# Values estimated by a neural network

* CdOs on amorphous Al2O3: ML-r²SCAN (remark: a learned potential made the glass) work of separation with slabs frozen at the interface geometry 0.6 J/m^2
* Lu$_3$Ni/a-ZrO$_2$ stack, interfacial oxygen 2 nm⁻²: ML-r²SCAN (remark: a learned potential made the glass) work of separation with slabs frozen at the interface geometry 4.8 J/m^2
* crystalline HfNbN$_2$/a-Al$_2$O$_3$ stack, interfacial oxygen 2 nm⁻²: ML-r²SCAN (remark: a learned potential made the glass) work of separation with slabs frozen at the interface geometry 3.6 J/m^2
* crystalline Re3Ti on amorphous HfO2: ML-r²SCAN (remark: a learned potential made the glass) work of separation with slabs frozen at the interface geometry 3.2 J/m^2